Machine-learning estimates, not calculations

At the ML-estimated r²SCAN+rVV10 level, LaPd₃(110) [Pm-3m] on ZnGa₂Te₄(100) [I-4] (remark: this method failed a lab check: work of separation) shows a work of separation of 1.66 J/m².
At the ML-estimated r²SCAN+rVV10 level, Ca₂GeO₄(100) [Pnma] on TeO₂(110) [P4₁2₁2] shows a work of separation of 0.84 J/m².
At the ML-estimated r²SCAN+rVV10 level, YAg(110) [Pm-3m] on Th₂N₂Te(101) [I4/mmm] (remark: this method failed a lab check: work of separation) shows a work of separation of 1.24 J/m².
According to ML-estimated r²SCAN+rVV10, P-31c Ti3O(10-11) on Im-3m Mo(110) has a work of separation of 4.4 J/m².
At the ML-estimated r²SCAN+rVV10 level, FePt(101) [P4/mmm] on ZnWO₄(110) [P2/c] (remark: this method failed a lab check: work of separation) shows a work of separation of 1.17 J/m².
According to ML-estimated r²SCAN+rVV10, NdSb(100) [Fm-3m] on HfZrO₄(001) [P2₁] [ferroelectric hafnia (100)] (remark: this method failed a lab check: work of separation) has a work of separation of 1.05 J/m².
According to ML-estimated r²SCAN+rVV10, P63/mmc MoTe2(0001) on Fm-3m Rb2PtCl6(111) has a work of separation of 0.3 J/m².
According to ML-estimated r²SCAN+rVV10, Pm-3m HfIr3(111) on R-3c Al2O3(0001) (remark: this method failed a lab check: work of separation) has a work of separation of 2.15 J/m².
According to ML-estimated r²SCAN+rVV10, Pt₂Ge₃(100) [Pnma] on InSe(0001) [P-6m2] (remark: this method failed a lab check: work of separation) has a work of separation of 0.78 J/m².
According to ML-estimated r²SCAN+rVV10, Pnma TiB(210) on Fd-3m NdMg2(110) has a work of separation of 2.4 J/m².
According to ML-estimated r²SCAN+rVV10, Fm-3m ScSb(100) on P42/m PdS(001) (remark: this method failed a lab check: work of separation) has a work of separation of 1.67 J/m².
At the ML-estimated r²SCAN+rVV10 level, NaBiO₃(0001) [R-3] on GaS(0001) [P6₃/mmc] shows a work of separation of 0.23 J/m².
According to ML-estimated r²SCAN+rVV10, Nb₃Te(110) [Pm-3n] on Ni₂Si(100) [Pnma] has a work of separation of 4.91 J/m².
According to ML-estimated r²SCAN+rVV10, Yb(110) [Fm-3m] on NbRuSb(110) [F-43m] (remark: this method failed a lab check: work of separation) has a work of separation of 2.47 J/m².
According to ML-estimated r²SCAN+rVV10, HfO₂(111) [Fm-3m] on TbPO₄(100) [I4₁/amd] has a work of separation of 1.39 J/m².
According to ML-estimated r²SCAN+rVV10, P21/c SrBiO3(011) on Pn-3m Cu2O(111) has a work of separation of 1.38 J/m².
At the ML-estimated r²SCAN+rVV10 level, Immm Nb3B4(001) on C2/m AlNbO4(20-1) (remark: this method failed a lab check: work of separation) shows a work of separation of 1.23 J/m².
According to ML-estimated r²SCAN+rVV10, Fm-3m Ac(110) on I41/a CaMoO4(001) (remark: this method failed a lab check: work of separation) has a work of separation of 1.21 J/m².
At the ML-estimated r²SCAN+rVV10 level, V₅Si₃(110) [I4/mcm] on V₃Si(110) [Pm-3n] shows a work of separation of 5.74 J/m².
At the ML-estimated r²SCAN+rVV10 level, NbSb₂(001) [C2/m] on ScAl₃N₄(010) [Cm] [wurtzite (11-20)] (remark: this method failed a lab check: work of separation) shows a work of separation of 1.62 J/m².
At the ML-estimated r²SCAN+rVV10 level, SrTl(111) [Pm-3m] on Mg(0001) [P6₃/mmc] shows a work of separation of 1.27 J/m².
According to ML-estimated r²SCAN+rVV10, CoAl(110) in contact with InTaO₄(−111) (wolframite structure) (remark: this method failed a lab check: a work of adhesion's change between two substrates) has a work of separation of 1.46 J/m².
According to ML-estimated r²SCAN+rVV10, Sc₅Ge₃(10-10) [P6₃/mcm] on RaF₂(111) [Fm-3m] (remark: this method failed a lab check: work of separation) has a work of separation of 1.29 J/m².
According to ML-estimated r²SCAN+rVV10, Ta₅Si₃(110) [I4/mcm] on Sr₃SnO(110) [Pm-3m] has a work of separation of 1.79 J/m².
According to ML-estimated r²SCAN+rVV10, Co₂FeAl(111) [Fm-3m] on PbTe(111) [Fm-3m] (remark: this method failed a lab check: work of separation) has a work of separation of 2.2 J/m².
At the ML-estimated r²SCAN+rVV10 level, TiSi(110) [Pnma] on TiB₂(10-12) [P6/mmm] shows a work of separation of 3.19 J/m².
At the ML-estimated r²SCAN+rVV10 level, Ce(111) in contact with RhSi(001) (FeSi structure) (remark: this method has passed no lab check, and failed one on pairs that react) shows a work of separation of 3.08 J/m².
At the ML-estimated r²SCAN+rVV10 level, Fm-3m BaF2(110) on P213 FeSi(110) shows a work of separation of 0.64 J/m².
At the ML-estimated r²SCAN+rVV10 level, Ir(001) in contact with TiSi₂(111) (C54 structure) (remark: this method has passed no lab check, and failed one on pairs that react) shows a work of separation of 5.14 J/m².
According to ML-estimated r²SCAN+rVV10, Er(0001) [P6₃/mmc] on IrO₂(110) [P4₂/mnm] has a work of separation of 5.91 J/m².
At the ML-estimated r²SCAN+rVV10 level, Ni₂In₃(10-10) [P-3m1] on Fe₃Si(111) [Fm-3m] shows a work of separation of 3.5 J/m².
At the ML-estimated r²SCAN+rVV10 level, HgPo(100) [Fm-3m] on CoPt(101) [P4/mmm] shows a work of separation of 2.11 J/m².